Estimated by a model fitted to DFT

crystal	method	remark	work of separation [J/m²]
TiSi2(001) [Cmcm]/TlInTe2(110) [I4/mcm] junction	ML-predicted r²SCAN+rVV10	this method failed a lab check: work of separation	0.98